Machine-learning estimates, not calculations

Task: estimate the surrogate r2SCAN+rVV10 result for Fm-3m Ni(111) on Cmcm CsCuO(110) (remark: this method failed a lab check: work of separation).
Answer: work of separation (WoS) 0.54 J m-2

Q: What does surrogate r2SCAN+rVV10 give for tetragonal MoO2 (001)/NaCl-type NdN (100) (remark: this method failed a lab check: work of separation)?
A: The work of separation (WoS) is 2.55 J m-2.

Q: What does surrogate r2SCAN+rVV10 give for Fdd2 Y3Ge5(010) on I4/mmm Ba2ZrO4(110) (remark: this method failed a lab check: work of separation)?
A: The work of separation (WoS) is 1.38 J m-2.

Task: estimate the surrogate r2SCAN+rVV10 result for CaCu5-type ThIr5 (10-10)/L12-ordered CuAu3 (110).
Answer: work of separation (WoS) 3.36 J m-2

Q: What does surrogate r2SCAN+rVV10 give for orthorhombic PtGe2 (110)/tetragonal PdHg (111)?
A: The work of separation (WoS) is 2.31 J m-2.

Q: What does surrogate r2SCAN+rVV10 give for hexagonal Ru (10-10)/tetragonal Mo5Ge3 (110)?
A: The work of separation (WoS) is 4.79 J m-2.

Q: What does surrogate r2SCAN+rVV10 give for trigonal Zr5Te6 (10-10)/rhombohedral KErS2 (0001) (remark: this method failed a lab check: work of separation)?
A: The work of separation (WoS) is 0.34 J m-2.

Q: What does surrogate r2SCAN+rVV10 give for Fd-3m LaNi2(110) on P-3m1 Ti2O(0001)?
A: The work of separation (WoS) is 3.86 J m-2.